Machine-learning estimates, not calculations

| formula | space group | case | functional | remark | result |
|---|---|---|---|---|---|
| wurtzite AlN | P63mc | Na on Al's site next to interstitial Cl | ML-estimated HSE | shallow levels aren't counted | transition level (-1/-3) above Ev 4.34 eV |
| hexagonal La2O3 | P-3m1 | N on O's site next to Ti on La's site | ML-HSE | shallow levels aren't counted | triple donor level (+3/+2) above Ev 2.11 eV |
| GaN | - | (Te_N–Ti_Ga) defect complex | ML-predicted HSE | - | binding energy (positive if bound) for neutral defects 0.51 eV |
| GeO2 | P3121 | Mn migration by the interstitial mechanism, α-quartz, charge +1 | ML-estimated r²SCAN | - | migration barrier 0.47 eV |
| quartz (SiO₂) | P3₂21 | (As_Si–Cu_Si) defect complex | estimated HSE | - | binding energy (positive if bound) for neutral defects 4.35 eV |
| Ge | - | (Be_Ge–In_Ge) defect complex | surrogate HSE | - | binding energy (positive if bound) for (Be_Ge-In_Ge) (q = -1) from Be_Ge (q = -2) + In_Ge (q = -1) + 2 h⁺ 0.03 eV |
| monoclinic HfO₂ | - | Te hopping between interstitial positions, q=0 | surrogate r²SCAN | - | migration barrier 1.89 eV |
| bixbyite In₂O₃ | - | C hopping between interstitial positions, q=+4 | surrogate r²SCAN | - | migration barrier 1.74 eV |